Estimates, from a fitted model

For each compound: ML-estimated band gap [eV]; ML-estimated thermal conductivity [W/(m K)]
Mn0.81Zn0.19SiN2, 3.7, 9
AlBaDyS4, 3.5, 1.1
GaSbSe0.3, 0.73, 2.9
In0.3C0.7N, 3.6, 5.3
P2_1 LiPrP4O12, 7.6, 2.0
Dy4InSbSe9, 1.4, 0.57
NiCl1.8Br0.2, 3.2, 2.7
Pmc2_1 KGe3P3, 1.9, 3.3
MgO3, 3.9, 6.3
Tl2In3CuSe6, 1.3, 0.53
CaCuSCl, 3.1, 1.4
In4Te3O4, 0.8, 12
Ge0.44Sn0.56S, 1.3, 0.9
Sr2Hf2Ge3N8, 3.0, 3.6
Ho0.2Gd3.8Si3S12, 3.1, 1.3
Na2Li4O3, 5.7, 7.1